## film of ZrRu2 on InAlAs2(110)
ML-r²SCAN results
γ_int: 0.46 J m-2